BaPdGa5 in P4/mmm
functional: ML-DFT (r2SCAN)
bare plasma frequency ω_pl: 5.23 eV